Estimates for ideal, clean interfaces

formula; method; remark; result
PtAl(111) on a MoSe2(0001) substrate; estimated r2SCAN+rVV10; this method failed a lab check: work of separation; work per unit area to separate the interface into two free surfaces 0.99 J/m2
Nb5Te4(110) on a Mg(10-10) substrate; estimated r2SCAN+rVV10; -; work per unit area to separate the interface into two free surfaces 0.79 J/m2
Ce(111) on Mo-ended Mo3Si(001) (A15 structure); estimated r2SCAN+rVV10; this method has passed no lab check, and failed one on pairs that react; reversible work per unit area to separate the interface into two free surfaces 3.42 J/m2
BaF2(111) on a ZnTe(111)A substrate; estimated r2SCAN+rVV10; -; work per unit area to separate the interface into two free surfaces 0.5 J/m2